Estimated by a model fitted to DFT

estimated HSE06 run on rhombohedral LaAlO3 (space group R-3c), substitutional C on the O site paired with Be occupying one La site at nearest-neighbour distance finished: binding energy for Be_La(-1) + C_O(0) → Be_La–C_O(-1) = 1.09 eV
surrogate HSE06 run on wurtzite AlN (space group P63mc), nearest-neighbor pair of tin at an aluminum site and arsenic on the aluminum site finished: binding energy of the pair in charge state +1 = 0.23 eV
surrogate HSE06 run on polar orthorhombic HfO2, P on Hf's site next to interstitial F finished: fixed-charge binding energy for P_Hf(+1) + F_i(0) → P_Hf–F_i(+1) = 0.59 eV
estimated hybrid DFT (HSE06) run on baddeleyite (ZrO2), defect pair of a vanadium interstitial defect and W replacing Zr finished: Eb (Fermi level in the middle of the gap, positive if bound) = -0.29 eV
surrogate HSE06 run on hexagonal GaN, nearest-neighbour configuration of the Fe_i defect and the Li_Ga substitutional defect finished: binding energy for Li_Ga(-1) + Fe_i(+2) → Li_Ga–Fe_i(+1) = 3.34 eV
surrogate HSE06 run on C (space group Fd-3m), O occupying one C site directly beside a single Ni interstitial finished: stabilization energy of the pair in O_C(0) + Ni_i(+1) → O_C–Ni_i(+1) = 2.35 eV
surrogate HSE06 run on zinc-blende GaP, Na on Ga's site next to Se on P's site finished: binding energy for Na_Ga(-2) + Se_P(+1) → Na_Ga–Se_P(-1) = 1.15 eV
surrogate HSE06 run on wurtzite ZnO, Sr on Zn's site next to a vacancy of O finished: binding energy of the neutral pair = 0.25 eV
estimated HSE06 run on bixbyite In2O3, substitutional Te on the O sublattice paired with W substituting for In finished: neutral complex dissociation energy = 0.56 eV
estimated HSE06 run on β-Si3N4, In on the Si site next to Sc in place of one Si atom finished: energy released by the reaction In_Si(-1) + Sc_Si(-1) → In_Si–Sc_Si(-2) = -0.73 eV
ML-predicted HSE06 run on silicon, 1NN complex of the C_Si substitutional defect with Ag occupying one Si site finished: binding energy of the neutral pair = 0.77 eV
estimated HSE06 run on α-quartz SiO2 (space group P3221), C_Si-Cr_i complex finished: binding energy, neutral complex from neutral partners = 1.5 eV